{"compound": "NbCs2Br6", "space_group": "Fm-3m", "method": "ML-r2SCAN+rVV10", "formation energy from the elements [eV/atom]": -1.61}
{"compound": "Pb2Mo3O", "space_group": "C2/m", "method": "ML-r2SCAN meta-GGA", "formation energy from the elements [eV/atom]": -0.32}